{"compound": "intermetallic TiRuPtIn", "space_group": "F4̄3m, no. 216", "method": "ML-r²SCAN", "r.m.s. Fermi speed [×10⁵ m/s]": 3.4}
{"compound": "Ca3In2GaCu3Ag2Au", "space_group": "P3m1", "method": "ML-r²SCAN", "r.m.s. Fermi speed [×10⁵ m/s]": 6.8}
{"compound": "Y₄SnScN (yttrium tin scandium nitride)", "space_group": "Cmcm, no. 63", "method": "ML-r2SCAN+rVV10", "r.m.s. Fermi speed [×10⁵ m/s]": 2.6}
{"compound": "HfTiBiS (hafnium titanium bismuth sulfide)", "space_group": "P6₃mc, no. 186", "method": "ML-r²SCAN", "r.m.s. Fermi speed [×10⁵ m/s]": 4.3}
{"compound": "Ca₆CuAg₃Pd₃Pt", "space_group": "C2/m, no. 12", "method": "ML-r²SCAN", "r.m.s. Fermi speed [×10⁵ m/s]": 6.1}
{"compound": "Fe₃N₄Ge₂", "space_group": "P6̄2m, no. 189", "method": "ML-r²SCAN", "r.m.s. Fermi speed [×10⁵ m/s]": 2.3}
{"compound": "Mg₄Re₃AgRh₁₄W₆", "space_group": "P4/mmm, no. 123", "method": "ML-r²SCAN", "r.m.s. Fermi speed [×10⁵ m/s]": 5.1}
{"compound": "intermetallic Sr₈Ir", "space_group": "P6̄2m, no. 189", "method": "ML-r²SCAN", "r.m.s. Fermi speed [×10⁵ m/s]": 3.2}
{"compound": "Hf3Ru4Ge", "space_group": "Pmmm", "method": "ML-r²SCAN", "r.m.s. Fermi speed [×10⁵ m/s]": 4.8}
{"compound": "intermetallic MgZr₂V₃", "space_group": "P4/mmm, no. 123", "method": "ML-r²SCAN", "r.m.s. Fermi speed [×10⁵ m/s]": 2.5}
{"compound": "Sc₃In₃Fe₆C₂O", "space_group": "Cmm2, no. 35", "method": "ML-r²SCAN", "r.m.s. Fermi speed [×10⁵ m/s]": 2.0}
{"compound": "Ba3GdGa6Cu3Hg3Bi6", "space_group": "C2/m", "method": "ML-r²SCAN", "r.m.s. Fermi speed [×10⁵ m/s]": 5.6}
{"compound": "intermetallic Ce₄PdBi", "space_group": "P1̄, no. 2", "method": "ML-r²SCAN", "r.m.s. Fermi speed [×10⁵ m/s]": 1.5}
{"compound": "SrCaCuGe2Ga", "space_group": "Fmmm", "method": "ML-r²SCAN", "r.m.s. Fermi speed [×10⁵ m/s]": 4.5}
{"compound": "intermetallic Y₆RuGa₂", "space_group": "P6̄2m, no. 189", "method": "ML-r²SCAN", "r.m.s. Fermi speed [×10⁵ m/s]": 2.5}
{"compound": "MoNb₂Se₆ (molybdenum niobium selenide)", "space_group": "I4̄2m, no. 121", "method": "ML-r2SCAN+rVV10", "r.m.s. Fermi speed [×10⁵ m/s]": 2.5}
{"compound": "Ti3CSe3", "space_group": "P21/m", "method": "ML-r²SCAN", "r.m.s. Fermi speed [×10⁵ m/s]": 3.0}
{"compound": "WMoMn₂P₄ (tungsten molybdenum manganese phosphide)", "space_group": "P6̄m2, no. 187", "method": "ML-r²SCAN", "r.m.s. Fermi speed [×10⁵ m/s]": 3.3}
{"compound": "InLa₂S₄ (indium lanthanum sulfide)", "space_group": "Fd3̄m, no. 227", "method": "ML-r²SCAN", "r.m.s. Fermi speed [×10⁵ m/s]": 3.7}
{"compound": "intermetallic Y₄MoCu₅", "space_group": "C2/c, no. 15", "method": "ML-r²SCAN", "r.m.s. Fermi speed [×10⁵ m/s]": 2.8}
{"compound": "intermetallic Ca₂Ni₃Y₅", "space_group": "Ibam, no. 72", "method": "ML-r²SCAN", "r.m.s. Fermi speed [×10⁵ m/s]": 2.1}
{"compound": "La₃Pd₄Si₂ (lanthanum palladium silicide)", "space_group": "C2/m, no. 12", "method": "ML-r²SCAN", "r.m.s. Fermi speed [×10⁵ m/s]": 3.4}
{"compound": "Al₂ZnTe₆Pd₂₄", "space_group": "R3m, no. 160", "method": "ML-r²SCAN", "r.m.s. Fermi speed [×10⁵ m/s]": 3.1}
{"compound": "In₆Si₄Sn₇Au₂", "space_group": "I4/mmm, no. 139", "method": "ML-r²SCAN", "r.m.s. Fermi speed [×10⁵ m/s]": 7.5}
{"compound": "Er₆BiMo₂S₃ (erbium bismuth molybdenum sulfide)", "space_group": "Pmmn, no. 59", "method": "ML-r2SCAN+rVV10", "r.m.s. Fermi speed [×10⁵ m/s]": 3.4}
{"compound": "intermetallic BaMnIn", "space_group": "P6₃/mmc, no. 194", "method": "ML-r²SCAN", "r.m.s. Fermi speed [×10⁵ m/s]": 3.4}
{"compound": "intermetallic MgNiHfZn", "space_group": "F4̄3m, no. 216", "method": "ML-r²SCAN", "r.m.s. Fermi speed [×10⁵ m/s]": 4.7}
{"compound": "Hf3Pt4Zn", "space_group": "P4/mmm", "method": "ML-r²SCAN", "r.m.s. Fermi speed [×10⁵ m/s]": 5.9}
{"compound": "intermetallic Y₁₀Zn₁₅Ag₆Pt₆", "space_group": "P6̄, no. 174", "method": "ML-r²SCAN", "r.m.s. Fermi speed [×10⁵ m/s]": 3.7}
{"compound": "intermetallic YbZn₂Ir₂", "space_group": "P3̄m1, no. 164", "method": "ML-r2SCAN+rVV10", "r.m.s. Fermi speed [×10⁵ m/s]": 2.7}
{"compound": "Hf₃Ti₉MnFe₇Co₂", "space_group": "P4̄, no. 81", "method": "ML-r²SCAN", "r.m.s. Fermi speed [×10⁵ m/s]": 3.0}
{"compound": "Sr₂Zn₃AlS₄ (strontium zinc aluminum sulfide)", "space_group": "P4̄m2, no. 115", "method": "ML-r²SCAN", "r.m.s. Fermi speed [×10⁵ m/s]": 7.1}